Estimates for ideal, clean interfaces

Calculations on BaS(100) with a Tc(10-10) overlayer with estimated r2SCAN+rVV10 (remark: this method failed a lab check: work of separation) yield a work of separation of 1.62 J/m².
With estimated r2SCAN+rVV10, we obtain for ZrGe(010) with a PrH2(111) overlayer a work of separation of 1.81 J/m².
With estimated r2SCAN+rVV10, we obtain for Pm-3m TiRu(111) on Fm-3m TiC(100) a work of separation of 3.41 J/m².
Calculations on PdGe(011) with a ZrB2(10-11) overlayer with estimated r2SCAN+rVV10 yield a work of separation of 2.39 J/m².